Q: What does ML-r2SCAN+U give for Al1 As6 Mo6 Na1 O35 (Pc)?
A: The electronic permittivity is 3.61.

Task: estimate the ML-HSE06 result for Cu1 F6 Mg1 Sr1 (R3m).
Answer: electronic permittivity 2.03

Q: What does ML-r2SCAN give for Br1 Mg2 P1 (Pna2_1)?
A: The electronic permittivity by r2SCAN is 4.43.

Q: What does ML-HSE06 give for Bi1 Br1 Cl2 (Cm)?
A: The electronic permittivity is 4.13.